# Estimates from a network trained on simulations for real and hypothetical materials

Task: estimate the ML model of a dielectric-dependent hybrid + SOC result for a Na0.5Ag0.5TaO3/SrHf0.75Sn0.25O3 heterostructure (substrate: SrTiO3(001)) (remark: this method failed a lab check).
Answer: electron barrier from the first layer into the second 2.3 eV

Q: What does an ML model of a dielectric-dependent hybrid + SOC give for β-Al1.5In0.25Ga0.25O3/β-Al0.75In0.25GaO3 on β-Al1.25Ga0.75O3(010) (remark: this method failed a lab check)?
A: The electron barrier from the first layer into the second is -0.5 eV.